Properties predicted by machine learning for materials that may not exist.

amorphous Ge39Zn35Al15Zr11 oxide
functional: ML-r2SCAN with HSE06's shift
remark: a learned potential made the glass; this method failed a lab check
predicted optical band gap (Tauc): 4.08 eV

ordered SrMg$_{1.5}$Zn$_{2.5}$ [Ibam, orthorhombic]
functional: ML-r2SCAN
formation energy from the elements: -0.17 eV/atom

Mg$_2$Pa$_2$Pt$_2$Se$_2$O$_{17}$ [F222, orthorhombic], $\mathrm{V_{Pa}}$
functional: ML-HSE06
remark: further charges may be stable
(0/-) level relative to the valence band maximum: 1.17 eV

AlTl3Ag4Te2S6 [I-42d]
functional: ML-optB86b-vdW
predicted band gap: 0.04 eV

BaY$_3$Pt$_2$ [Pmc2$_1$, orthorhombic]
functional: ML-r2SCAN
modulus of rigidity: 16.6 GPa

Mg$_2$HgO$_3$ [P$\bar{3}$m1, trigonal]
functional: ML-r2SCAN
remark: without LO-TO splitting
maximum zone-center phonon frequency (no LO-TO splitting): 599 cm-1

β-Al$_{1.25}$In$_{0.25}$Ga$_{0.5}$O$_3$/β-Al$_{1.5}$In$_{0.25}$Ga$_{0.25}$O$_3$ heterostructure, ($\bar{2}$01) orientation, at the in-plane lattice constant of β-Al$_{0.5}$In$_{0.5}$GaO$_3$
functional: an ML model of a dielectric-dependent hybrid+SOC
remark: this method failed a lab check
conduction band lineup (β-Al$_{1.5}$In$_{0.25}$Ga$_{0.25}$O$_3$ measured from β-Al$_{1.25}$In$_{0.25}$Ga$_{0.5}$O$_3$): 0.22 eV

InAs/Al$_{0.5625}$Ga$_{0.4375}$As$_{0.25}$Sb$_{0.75}$ heterostructure, (001) orientation, at the in-plane lattice constant of InP
functional: ML-HSE06+SOC
remark: this method failed a lab check
valence band lineup (InAs measured from Al$_{0.5625}$Ga$_{0.4375}$As$_{0.25}$Sb$_{0.75}$): -0.28 eV